| Crystal | Symmetry | Method | Isotope-pure κ_ph at room temperature, averaged over directions (BTE, r2SCAN) [W/m-K] |
|---|---|---|---|
| ordered BeSnAs0.5P1.5 | C2 | ML-DFT-r2SCAN | 31.0 |